Machine-learning estimates, not calculations

Crystal  Functional  Work of separation [J m⁻²]
I4/mmm In (101)/Pnma Fe3C (110) interface  ML-estimated r2SCAN+rVV10  2.08
Im-3m W (110)/Pbcn W2C (111) interface  ML-estimated r2SCAN+rVV10  5.3
P6_3/mmc Ti3AlC2 (0001)/Pm-3m YAg (111) interface  ML-estimated r2SCAN+rVV10  3.03
Pnnm CrB4 (101)/I4/mmm Gd2BiO2 (001) interface  ML-estimated r2SCAN+rVV10  2.87